# Machine-learning estimates for real and hypothetical materials (not simulated directly)

We ran ML-HSE06 + SOC on a Zn0.625Cd0.375S0.9375Te0.0625/In0.125Al0.0625Ga0.8125As0.375P0.625 heterostructure, strained to InP (001) (remark: this method failed a lab check) and found that its electron barrier from the first layer into the second is 0.1 eV.

When an AgTaO3/Na0.5Ag0.5Nb0.25Sb0.75O3 heterostructure, strained to PrScO3 (001) is calculated with an ML model of a dielectric-dependent hybrid + SOC (remark: this method failed a lab check), the electron barrier from the first layer into the second is -0.8 eV.

We ran ML-r²SCAN on HoRh6Sb4 (#187) and found that its bulk modulus is 170 GPa.

We ran ML-r²SCAN on the (103) surface plane of YCu2Si2 (#139) and found that its surface energy is 1.4 J/m².